compound, space group, theory, Im ε_inter at ħω = 0.5 eV
Mg₂PtGa, R3m, ML-r2SCAN+rVV10, 29.6